All results below come from a machine-learned surrogate that estimates what the named method would give; none is a calculation or measurement. Some random noise has been added.

For Ge (Fd-3m) containing the Mo_i defect and the Zr_Ge substitutional defect as nearest neighbours, the binding energy (cost of moving the two defects far apart, all species neutral) at the ML-estimated HSE06 level of theory is 2.1 eV.
Entry for interstitial Al adjacent to a single Si vacancy in SiGe, ordered as zinc blende (the real alloy is random): ML-estimated HSE06 pairing energy (isolated neutral defects minus neutral pair, positive if bound) = 4.57 eV.
For the pairing energy (isolated neutral defects minus neutral pair, positive if bound) for a single H interstitial paired with H occupying one P site at nearest-neighbour distance in InP (F-43m), the ML-estimated HSE06 value is 2.1 eV.
The relaxed work of separation (cost per unit area of detaching the film, with the impurity on the more favourable face) that ML-estimated r2SCAN+rVV10 assigns to Pb(001) bonded to WSi2(110) (molybdenum disilicide structure) with 7.8 F atoms per square nanometre in between (remark: this method has passed no lab check, and failed one on pairs that react) is 0.8 J/m2.
The segregation energy (energy change on moving the dopant from inside the semiconductor to its most stable interface site) obtained with ML-estimated r2SCAN for one Cu atom in an interstitial position where Al (fcc) meets Si(001) (remark: an idealized interface) is -1.41 eV.
For substitutional Br on the Si site and interstitial O on neighbouring sites in silicon, the binding energy (neutral pair relative to its separate neutral parts, positive if bound) expected from ML-estimated HSE06 is about 1.5 eV.
